Machine-learning estimates for known or invented materials (not first-principles results)

PtIn2(110) grown on LaCu2(10-11) was studied in ML-r²SCAN+rVV10 (remark: this method failed a lab check), where its work of separation equals 2.15 J/m2.

In(101) on BaSO4(001) (baryte structure) was studied in ML-r²SCAN+rVV10 with HSE06 band edges, where its barrier height ΦBn equals 3.70 eV.

the orthorhombic La3PdO(120) surface [Pnma] was studied in ML-r2SCAN, where its surface energy σ equals 0.90 J/m2.

Within ML-r²SCAN with HSE06 band edges, Si(110) contacted by Pt2Te3 (remark: this method failed a lab check) is found to have a barrier height ΦBn of 0.65 eV.

Li5Be4AlCdTe9 [Immm] was studied in ML-HSE06, where its predicted electronic band gap equals 2.21 eV.

the a-ZrO2–Pb3Ta interface was studied in ML-r2SCAN (remark: a learned potential made the glass), where its work of adhesion Wad for rigid separation equals 0.37 J/m2.

the tetragonal Hf2Cd(112) surface [I4/mmm] was studied in ML-r2SCAN, where its meta-GGA (r2SCAN) adsorption energy for *H equals -1.09 eV.

the rhombohedral ScPaSe4(0001) surface [R-3m] was studied in ML-r²SCAN+rVV10, where its surface energy σ equals 0.14 J/m2.

Within ML-r2SCAN, amorphous SiO2/HfO2 with an oxide layer of 75% Ti and 25% Ca (remark: a learned potential made the glass; this method failed a lab check; the HfO2 is largely crystalline) is found to have a shift in threshold voltage of -0.266 V.

Within ML-r2SCAN, Sc3Fe7Sn2 [P4/nmm] is found to have a modulus of elasticity in shear of 43.8 GPa.

Within ML-r²SCAN+rVV10, amorphous MgBOx (Mg:B = 74:26) (remark: a learned potential made the glass) is found to have an E_form of -2.84 eV per atom.

the GaP/MgS0.875Te0.125 heterojunction, pseudomorphic on GaAs(001) was studied in ML-HSE06 with spin–orbit coupling (remark: this method failed a lab check), where its ΔEv (GaP relative to MgS0.875Te0.125) equals 1.20 eV.

Within ML-r2SCAN, the (101) surface of NaAl4 [I4/mmm] is found to have a work function φ of 3.29 eV.

rhombohedral CaLaNiSi [R3m] was studied in ML-r²SCAN+rVV10, where its modulus of elasticity in shear equals 12.5 GPa.

Within ML-r²SCAN+rVV10, MgTiO3(10-14) grown on InSb(110) (remark: this method failed a lab check) is found to have a work of separation of 0.44 J/m2.

Within ML-r²SCAN+rVV10 with HSE06 band edges, ML SnO contacted by Cu(110) (remark: this method failed a lab check) is found to have a barrier height ΦBn of 1.64 eV.